Estimated by a model fitted to DFT

Fm-3m NiSi2(110)/I4/mmm Y2BiO2(103) was studied in surrogate r2SCAN+rVV10, where its work of separation equals 1.17 J/m^2.
Within surrogate r2SCAN+rVV10, Fm-3m PaN(111)/P21/m MoTe2(001) is found to have a work of separation of 2.28 J/m^2.
P63/mmc PtSb(10-10)/I-42m V3S(110) was studied in surrogate r2SCAN+rVV10, where its work of separation equals 1.87 J/m^2.
R-3m PtCoO2(0001)/I4/mcm W5Si3(101) was studied in surrogate r2SCAN+rVV10, where its work of separation equals 6.04 J/m^2.
Within surrogate r2SCAN+rVV10, Fd-3m Bi2Ir2O7(100)/Fm-3m RbI(100) (remark: this method failed a lab check: work of separation) is found to have a work of separation of 0.44 J/m^2.
Within surrogate r2SCAN+rVV10, I4/mcm Pt3Ge(112) on R-3m Sb(0001) is found to have a work of separation of 1.59 J/m^2.
Cmcm NiB(010)/Pnnm NiSb2(010) was studied in surrogate r2SCAN+rVV10, where its work of separation equals 1.51 J/m^2.
I4/mmm SrGa4(112)/P3m1 CuScS2(11-20) was studied in surrogate r2SCAN+rVV10 (remark: this method failed a lab check: work of separation), where its work of separation equals 1.05 J/m^2.
Within surrogate r2SCAN+rVV10, Cmcm SrSn(010)/Pm-3m TmMg(110) is found to have a work of separation of 1.18 J/m^2.
Within surrogate r2SCAN+rVV10, Pmn21 WTe2(001)/Pm-3m Ti3AlC(100) is found to have a work of separation of 1.04 J/m^2.
Within surrogate r2SCAN+rVV10, P63/mmc Er(0001)/P63mc PbI2(0001) [4H polytype] (remark: this method failed a lab check: work of separation) is found to have a work of separation of 1.43 J/m^2.
I4/mmm MoSi2(001)/R-3m BaGeF6(10-10) was studied in surrogate r2SCAN+rVV10 (remark: this method failed a lab check: work of separation), where its work of separation equals 0.76 J/m^2.
Pm-3m HoTl(110) on P-3m1 Ni2In3(10-10) was studied in surrogate r2SCAN+rVV10, where its work of separation equals 2.27 J/m^2.
Within surrogate r2SCAN+rVV10, Im-3m Nb(111)/Cmcm CrB(111) is found to have a work of separation of 4.52 J/m^2.
P63/mmc Ti3Al(10-10)/Fm-3m LiF(100) was studied in surrogate r2SCAN+rVV10 (remark: this method failed a lab check: work of separation), where its work of separation equals 0.91 J/m^2.
Pnma IrGe(001)/P4/nmm ZrSiSe(001) was studied in surrogate r2SCAN+rVV10, where its work of separation equals 0.64 J/m^2.
Within surrogate r2SCAN+rVV10, SrO-ended SrTiO3(001) (cubic perovskite structure) with a Bi(0001) overlayer (remark: this method failed a lab check: a work of adhesion's change between two substrates) is found to have a work of separation of 0.37 J/m^2.
Within surrogate r2SCAN+rVV10, Pa-3 SrN2O6(110)/Pnma CaSnO3(100) is found to have a work of separation of 0.87 J/m^2.
P-3m1 ThCu2P2(10-11)/Fm-3m RbI(110) was studied in surrogate r2SCAN+rVV10, where its work of separation equals 0.53 J/m^2.
Within surrogate r2SCAN+rVV10, Fm-3m Ir(111)/I-42d CdSnAs2(110) (remark: this method failed a lab check: work of separation) is found to have a work of separation of 2.68 J/m^2.
Within surrogate r2SCAN+rVV10, Fd-3m LuRh2(110)/Pnma Ru2Si(010) is found to have a work of separation of 4.28 J/m^2.
Within surrogate r2SCAN+rVV10, Fd-3m SrPd2(110)/I-42d ZnGeAs2(110) (remark: this method failed a lab check: work of separation) is found to have a work of separation of 1.82 J/m^2.
Within surrogate r2SCAN+rVV10, Pm-3n Nb3Ge(100)/P42/n Nb3Si(100) is found to have a work of separation of 4.87 J/m^2.
I41md NbAs(103)/Cmcm YGe3(001) was studied in surrogate r2SCAN+rVV10, where its work of separation equals 1.67 J/m^2.
Within surrogate r2SCAN+rVV10, P63/mmc La(0001)/P63/mmc Co(10-11) is found to have a work of separation of 3.37 J/m^2.
Within surrogate r2SCAN+rVV10, P4/nmm TaMoN(001)/Pm-3n Mo3Ge(100) is found to have a work of separation of 2.5 J/m^2.
Fm-3m HfN(100)/I4/mmm In(001) was studied in surrogate r2SCAN+rVV10, where its work of separation equals 1.39 J/m^2.
Within surrogate r2SCAN+rVV10, P-3m1 Ti2O(0001) on Pnma SrCaGe(100) (remark: this method failed a lab check: work of separation) is found to have a work of separation of 1.33 J/m^2.
P6322 Ni3N(10-11) on P212121 BaGeO3(001) was studied in surrogate r2SCAN+rVV10 (remark: this method failed a lab check: work of separation), where its work of separation equals 1.36 J/m^2.
P-3m1 SrMg2Sb2(0001)/Fm-3m PbF2(110) was studied in surrogate r2SCAN+rVV10, where its work of separation equals 0.97 J/m^2.
Pm-3m ZrRu(111)/F-43m ZnSe(110) was studied in surrogate r2SCAN+rVV10 (remark: this method failed a lab check: work of separation), where its work of separation equals 2.13 J/m^2.
Within surrogate r2SCAN+rVV10, Pm-3m MgAg(110)/F-43m NbFeSb(110) (remark: this method failed a lab check: work of separation) is found to have a work of separation of 2.27 J/m^2.